Surrogate-model predictions

| compound | symmetry | case | theory | binding energy E$_{b}$ (energy cost of separating the pair) for neutral defects [eV] |
|---|---|---|---|---|
| polar orthorhombic HfO$_{2}$ | Pca2$_{1}$ | lutetium-magnesium pair (Lu$_{Hf}$–Mg$_{Hf}$) | ML-predicted DFT-HSE06 | 1.04 |